* GeWSiN₄ [R3m], O_N: an ML model of the study of a defect (r2SCAN+rVV10, against HSE06's band edges) (remark: further charges may be stable) ΔHf of the defect at EF = E_VBM + Eg/2 in its most favorable growth limit 1.44 eV
* indium fluoride (InF₃) [R-3c], Ga_In, in the growth environment that most promotes this defect: ML-r2SCAN with HSE06 band edges (remark: further charges may be stable) defect formation enthalpy with the Fermi energy at midgap -0.11 eV
* Zn3BeSe4 [P-43m], Fe on Zn's site: an ML model of the study of a defect (r2SCAN, against HSE06's band edges) (remark: further charges may be stable) ΔHf of the defect at EF = E_VBM + Eg/2 in its most favorable growth limit 0.30 eV
* CaMg2As2 [P-3m1], interstitial Mg, in the growth that favours it most: ML-r2SCAN+rVV10 with HSE06 band edges (remark: further charges may be stable) defect formation enthalpy with the Fermi energy at midgap 1.10 eV
* Al₂Ca₃Ge₃O₁₂ garnet, Hᵢ: an ML model of the study of a defect (r2SCAN, against HSE06's band edges) (remark: further charges may be stable) ΔHf of the defect at EF = E_VBM + Eg/2 in its most favorable growth limit 0.91 eV
* Ga₇Cd₅LaO₁₇ [Pc], Gaᵢ: an ML model of the study of a defect (r2SCAN, against HSE06's band edges) (remark: further charges may be stable) ΔHf of the defect at EF = E_VBM + Eg/2 in its most favorable growth limit -0.89 eV
* Al₅Y₃KGeAs₇ [P-1], Co_Ge, in the growth environment that most promotes this defect: ML-r2SCAN+rVV10 with HSE06 band edges (remark: further charges may be stable) defect formation enthalpy with the Fermi energy at midgap 1.84 eV
* GaNbO4 [P2/c], F on O's site, in the growth that favours it most: ML-r2SCAN with HSE06 band edges (remark: further charges may be stable) defect formation enthalpy with the Fermi energy at midgap -0.79 eV
* P₂TeS₆ [R3], Sb_S, in the growth environment that most promotes this defect: ML-r2SCAN+rVV10 with HSE06 band edges (remark: further charges may be stable) defect formation enthalpy with the Fermi energy at midgap 1.60 eV
* Nb₇TaLi₈O₂₄ [R3], In_Nb, in the growth environment that most promotes this defect: ML-r2SCAN with HSE06 band edges (remark: further charges may be stable) defect formation enthalpy with the Fermi energy at midgap 0.96 eV
* NaCsTe [P4/nmm], Liᵢ, in the growth environment that most promotes this defect: ML-r2SCAN+rVV10 with HSE06 band edges (remark: further charges may be stable) defect formation enthalpy with the Fermi energy at midgap 0.03 eV
* GeO2 [Pbcn], As on O's site, in the growth that favours it most: ML-r2SCAN with HSE06 band edges (remark: further charges may be stable) defect formation enthalpy with the Fermi energy at midgap 4.38 eV